Within ML-r2SCAN, Ba8Ge7TiO24 in Pnnm is found to have an electronic contribution to the dielectric constant from r2SCAN of 3.4.